Pm-3m K3OI(110) on Pm-3m BaSnO3(100) by ML-r2SCAN+rVV10 with HSE06 band edges => valence-band offset (K3OI minus BaSnO3) 1.71 eV
Cu2HgSiSe4 (010) (Pmn2_1)/CuInS2 (101) (I-42d) heterojunction by ML-r2SCAN+rVV10 with HSE06 band edges => valence-band offset (Cu2HgSiSe4 minus CuInS2) 0.01 eV
F-43m AlP(110) on Pa-3 ZnSe2(100) by ML-r2SCAN+rVV10 with HSE06 band edges => valence-band offset (AlP minus ZnSe2) -0.82 eV
Imma SiB3(010) on Cmcm BaPdS2(110) by ML-r2SCAN+rVV10 with HSE06 band edges => valence-band offset (SiB3 minus BaPdS2) -0.22 eV
BN (0001) (P6_3/mmc)/Ga4GeO8 (20-1) (C2/m) heterojunction by ML-r2SCAN+rVV10 with HSE06 band edges => valence-band offset (BN minus Ga4GeO8) 3.32 eV
C (100) (Fd-3m)/Si2CN4 (100) (Aea2) heterojunction by ML-r2SCAN+rVV10 with HSE06 band edges => valence-band offset (C minus Si2CN4) 1.48 eV
La2O3 (01-11) (P-3m1)/SnO2 (100) (P4_2/mnm) heterojunction, lattice match 3 by ML-r2SCAN+rVV10 with HSE06 band edges => valence-band offset (La2O3 minus SnO2) 1.40 eV
SnF4 (001) (I4/mmm)/Ba2ZnSb2 (010) (Ibam) heterojunction by ML-r2SCAN+rVV10 with HSE06 band edges => valence-band offset (SnF4 minus Ba2ZnSb2) -5.50 eV
ZnSiAs2 (101) (I-42d)/CuInSe2 (110) (I-42d) heterojunction by ML-r2SCAN+rVV10 with HSE06 band edges => valence-band offset (ZnSiAs2 minus CuInSe2) 0.22 eV
Tl2O (0001) (R-3m)/BiAlO3 (11-20) (R3c) heterojunction by ML-r2SCAN+rVV10 with HSE06 band edges => valence-band offset (Tl2O minus BiAlO3) 2.06 eV
Fm-3m CaF2(110) on R-3m Sr3P2O8(01-12) by ML-r2SCAN+rVV10 with HSE06 band edges => valence-band offset (CaF2 minus Sr3P2O8) -2.27 eV
Ga2O3 (01-12) (R-3c)/C (100) (Fd-3m) heterojunction, lattice match 3 by ML-r2SCAN+rVV10 with HSE06 band edges => valence-band offset (Ga2O3 minus C) -2.94 eV
PbTiO3 (100) (P4mm)/MgSiAs2 (101) (I-42d) heterojunction by ML-r2SCAN+rVV10 with HSE06 band edges => valence-band offset (PbTiO3 minus MgSiAs2) -1.85 eV
RbLuS2 (0001) (R-3m)/RuTe2 (111) (Pa-3) heterojunction by ML-r2SCAN+rVV10 with HSE06 band edges => valence-band offset (RbLuS2 minus RuTe2) 0.59 eV
GeAsSe (001) (Pnna)/YCuO2 (10-10) (P6_3/mmc) heterojunction by ML-r2SCAN+rVV10 with HSE06 band edges => valence-band offset (GeAsSe minus YCuO2) -0.28 eV
F-43m CdS(110) on Fd-3m Ge(100), fit 2 by ML-r2SCAN+rVV10 with HSE06 band edges => valence-band offset (CdS minus Ge) -1.87 eV